Estimated by a model fitted to DFT

Calculations on the C (0001) (P6_3/mmc)/Rh2P (111) (Fm-3m) interface with ML-estimated r²SCAN+rVV10 yield a separation work of 0.6 J/m2.